triclinic C12H18NPtS (P-1)
functional: ML-HSE06
predicted least direct gap: 3.1 eV

MgPtGe3 (C2/m)
functional: ML-r²SCAN
reflectance (633 nm): 56 %

orthorhombic LiBaYTe3 (Cmcm)
functional: ML-r²SCAN shifted to the HSE06 gap
refractive index at 589 nm: 2.9

triclinic Li3Y3P8Au8O4 (P1)
functional: ML-r²SCAN
interband ε2 (0.75 eV): 11

PdCrIO6 (P42nm)
functional: ML-r²SCAN
elastic constant (C12): 180 GPa

monoclinic Pb3AuSbS5 (Cm)
functional: ML-r²SCAN
cohesive energy: 3.3 eV/atom

tetragonal HfZr2I2Cl8 (P4mm)
functional: ML-r²SCAN+rVV10
volume: 31 Å³ per atom

rhombohedral Sr3N2 (R-3c)
functional: ML-r²SCAN+SOC
conduction spin splitting coefficient α: 0.000 eV Å